Machine-learning estimates, not calculations

trigonal Ta2C(01-11) covered by tetragonal MoSi2(001) was studied in ML-r2SCAN+rVV10, where its work of separation equals 3.6 J/m².

tetragonal Pr2O2Te(101) covered by orthorhombic ZrPtGe(001) was studied in ML-r2SCAN+rVV10 (remark: this method failed a lab check: work of separation), where its work of separation equals 1.3 J/m².

Within ML-r2SCAN+rVV10, monoclinic NdPO4(010) covered by cubic NaF(100) is found to have a work of separation of 0.5 J/m².

cubic CdS(110) covered by cubic CoGa(110) was studied in ML-r2SCAN+rVV10 (remark: this method failed a lab check: work of separation), where its work of separation equals 1.3 J/m².

Within ML-r2SCAN+rVV10, Cmcm Al2TiO5(010) on Fm-3m KI(110) is found to have a work of separation of 0.3 J/m².

Within ML-r2SCAN+rVV10, P6/mmm CoSn(0001) on P63/mmc Er(0001) is found to have a work of separation of 3.7 J/m².

C2/c Pd5B2(100) on P21/m ZrS3(001) was studied in ML-r2SCAN+rVV10 (remark: this method failed a lab check: work of separation), where its work of separation equals 1.1 J/m².

rhombohedral La4Ti3O12(0001) covered by monoclinic Nb2O5(100) was studied in ML-r2SCAN+rVV10, where its work of separation equals 1 J/m².

cubic Pd3Sn(100) covered by tetragonal NbP(101) was studied in ML-r2SCAN+rVV10, where its work of separation equals 3.7 J/m².

I4/mmm Pt2Si(101) on Cmcm ZrSi2(021) was studied in ML-r2SCAN+rVV10, where its work of separation equals 2.5 J/m².

Within ML-r2SCAN+rVV10, β-Co(100) covered by cubic Mo3Ge(111) is found to have a work of separation of 4.1 J/m².

Within ML-r2SCAN+rVV10, L12 ThRh3(100) covered by tetragonal WSi2(001) is found to have a work of separation of 5.6 J/m².

rhombohedral KYS2(10-14) covered by cubic V3Sb(110) was studied in ML-r2SCAN+rVV10 (remark: this method failed a lab check: work of separation), where its work of separation equals 1.7 J/m².

Within ML-r2SCAN+rVV10, P4/mmm TiAl(110) on Pm-3m NbIr3(100) is found to have a work of separation of 6.6 J/m².

Within ML-r2SCAN+rVV10, R-3m LiPb(11-20) on P-6m2 TaN(10-10) is found to have a work of separation of 1.2 J/m².

Within ML-r2SCAN+rVV10, tetragonal Ta2B(101) covered by L12 ScRh3(100) is found to have a work of separation of 5.8 J/m².

Within ML-r2SCAN+rVV10, bixbyite Dy2O3(110) covered by B2 HoHg(110) (remark: this method failed a lab check: work of separation) is found to have a work of separation of 2 J/m².

Within ML-r2SCAN+rVV10, 1T-PtTe2(0001) covered by hexagonal NbN(10-11) is found to have a work of separation of 1.9 J/m².

hexagonal HfB2(10-11) covered by cubic Laves phase YRh2(110) was studied in ML-r2SCAN+rVV10, where its work of separation equals 4.1 J/m².

hexagonal WSe2(0001) covered by orthorhombic Ca3GeO(110) was studied in ML-r2SCAN+rVV10, where its work of separation equals 0.7 J/m².

Within ML-r2SCAN+rVV10, Pnnm PtO2(010) on F-43m YNiBi(110) is found to have a work of separation of 3.9 J/m².

I41/amd YSi2(101) on Pm-3m ScRh3(100) was studied in ML-r2SCAN+rVV10, where its work of separation equals 5.1 J/m².

Within ML-r2SCAN+rVV10, Fm-3m NaF(100) on P21/c TaON(100) is found to have a work of separation of 0.4 J/m².

a Ta(110) coating on TaSi2(0001) was studied in ML-r2SCAN+rVV10 (remark: this method has passed no lab check, and failed one on pairs that react), where its work of separation equals 5.3 J/m².